Approximate values from a learned model for real and hypothetical materials (not calculations):

Q: What does an ML model of a dielectric-dependent hybrid+SOC give for the β-(Al$_{0.625}$Ga$_{0.375}$)$_2$O$_3$/β-(Al$_{0.75}$Ga$_{0.25}$)$_2$O$_3$ heterojunction on a (010) β-Ga$_2$O$_3$ substrate (remark: this method failed a lab check)?
A: The CBM of β-Al$_{1.5}$Ga$_{0.5}$O$_3$ relative to β-Al$_{1.25}$Ga$_{0.75}$O$_3$ is 0.18 eV.

Q: What does an ML model of a dielectric-dependent hybrid+SOC give for the SrSnO$_3$/Ba$_{0.5}$Sr$_{0.5}$HfO$_3$ heterojunction on a (001) AgTaO$_3$ substrate (remark: this method failed a lab check)?
A: The CBM of Ba$_{0.5}$Sr$_{0.5}$HfO$_3$ relative to SrSnO$_3$ is 1.69 eV.